To the reader: each result here is what a machine-learned model estimates the named functional would give, not a calculation or measurement. Some random noise has been added.

If estimated r²SCAN+rVV10 is used for Ta(110) on MoN(101̄0) with hydrogen at 3.1 atoms per nm² between them (remark: this method has passed no lab check, and failed one on pairs that react), the resulting work of separation (relaxed separated slabs minus the joined interface, per unit area, with the impurity on its preferred side) is about 4.00 J m⁻².
Modelling an interface holding boron at an areal density of 12.0 nm^-2 between Sn(100) and KCl(001) (remark: not checked against measurements) with estimated r2SCAN meta-GGA, one finds that the work of separation (relaxed separated slabs minus the joined interface, per unit area, with the impurity on its preferred side) is 0.0 J m⁻².
For the interface between CuPd(110) and YF₃(001) containing magnesium at a coverage of 0.43 ML (remark: not checked against measurements), we find the estimated r2SCAN meta-GGA separation energy per unit area (after relaxation, impurity kept on the side that minimizes the energy) to be 1.4 J m⁻².
In the case of an interface holding oxygen impurities at 1.0e15 cm⁻² between Zn(0001) and β-gallia-type Ga₂O₃(100) (remark: not checked against measurements), the impurity-modified work of separation from estimated r2SCAN meta-GGA is 1.0 J m⁻².
Turning to Au(111) bonded to B-terminated ReB₂(0001) with an amount of nitrogen equivalent to 3/4 ML in between (remark: not checked against measurements), the estimated r2SCAN meta-GGA interfacial work of separation amounts to about 0.0 J m⁻².
For a system consisting of the CoAl(110)/C54-type TiSi₂(111) boundary decorated with aluminum at a dose of 6.7e14 cm^-2 (remark: this method has passed no lab check, and failed one on pairs that react), the estimated r²SCAN+rVV10 relaxed separation work (lower of the values for leaving the impurity on the film or on the substrate) is 2.9 J m⁻².
The value we adopt for the estimated r2SCAN meta-GGA relaxed film-substrate work of separation of the Sn(100)/PtSi(210) interface after the addition of hydrogen at an areal density of 12.9 nm^-2 (remark: not checked against measurements) is 0.26 J m⁻².
Estimated r2SCAN meta-GGA relaxed work of separation (impurity left on the energetically preferred surface) for a layer of Ca(111) on a substrate of C-terminated WC(0001) with 1.2e15 atoms/cm² of boron sandwiched between them (remark: not checked against measurements): 1.8 J m⁻².
The estimated r²SCAN+rVV10 separation energy per unit area (after relaxation, impurity kept on the side that minimizes the energy) for NiAl(110) deposited over a sheet density of 4.5e14 oxygen atoms per cm² on Al-terminated Ti₂AlC(0001) (remark: this method has passed no lab check, and failed one on pairs that react) is 2.2 J m⁻².
Within the estimated r²SCAN+rVV10 approximation, the interfacial work of separation (both surfaces relaxed, impurity retained by the one that binds it more strongly) for the W(110)/Ta₂C(011̄1) interface after the addition of boron at 0.42 monolayer coverage (remark: this method has passed no lab check, and failed one on pairs that react) takes the value about 5.05 J m⁻².
According to estimated r2SCAN meta-GGA, the relaxed interfacial work of separation for Sc(0001) deposited over 8.4 carbon atoms per square nanometre on B-terminated HfB₂(0001) (remark: not checked against measurements) equals 3.6 J m⁻².
Estimated r²SCAN+rVV10 predicts the relaxed separation work (lower of the values for leaving the impurity on the film or on the substrate) for the Mo(110)/LaScO₃(001) interface after the addition of 1.4e15 oxygen atoms per square centimetre (remark: this method failed a lab check: a work of adhesion's change between two substrates) to be about 1.5 J m⁻².
The estimated r²SCAN+rVV10 interfacial work of separation (both surfaces relaxed, impurity retained by the one that binds it more strongly) for the Au(001)/Si-terminated CoSi(111) interface after the addition of a sheet density of 1.1e15 carbon atoms per cm² (remark: this method has passed no lab check, and failed one on pairs that react) is 1.10 J m⁻².
For the Ag(111)/YB₆(111) boundary decorated with 0.46 ML of oxygen (remark: not checked against measurements), we find the estimated r2SCAN meta-GGA relaxed work of separation (cost per unit area of detaching the film, with the impurity on the more favourable face) to be 0.1 J m⁻².
